In place of calculations or measurements, all entries below give a machine-learned model's estimate of what the named method would yield. Some random noise has been added.

With ML-estimated r2SCAN, the best-site segregation energy for the O_i defect at the interface between Ti and Si(110) (remark: an idealized interface) is -1.3 eV.
Evaluating the interface segregation energy for a substitutional Se atom located at the Ge(111)/ZrGe2 boundary (remark: an idealized interface) with ML-estimated r2SCAN gives about -2.7 eV.
For a single F interstitial at the buried interface of K (bcc)-covered Si(001) (remark: an idealized interface), the ML-estimated r2SCAN interface segregation energy (lowest-energy interface site minus semiconductor bulk site) is about -3.8 eV.
For the best-site segregation energy (interface minus semiconductor interior) of the Pt3Si (cementite type)/SiGe(001) interface with an extra Zn atom between lattice sites (remark: an idealized interface), ML-estimated r2SCAN yields -2.2 eV.
Here the interfacial dopant segregation energy for one As atom in place of a host Si atom where amorphous Y0.8Ta0.2O1.7 meets SiGe3(001) (remark: an idealized interface; a learned potential made the glass) is given by ML-estimated r2SCAN as -0.9 eV.
ML-estimated r2SCAN predicts the bulk-to-interface transfer energy (dopant energy at the best interface site minus that in the semiconductor) for Ni at an interstitial site at an interface site in the Zr3Si2 (U3Si2 type)/Ge(110) stack (remark: an idealized interface) to be -2.14 eV.
The ML-estimated r2SCAN prediction for the segregation energy (dopant energy at the best interface site minus that inside the semiconductor) of the GdSi2/Si(110) interface with a single Ta interstitial (remark: an idealized interface) is about -2.9 eV.
Here the best-site segregation energy for the Mo interstitial at the interface between ZrGe (FeB type) and Ge(111) (remark: an idealized interface) is given by ML-estimated r2SCAN as -1.8 eV.
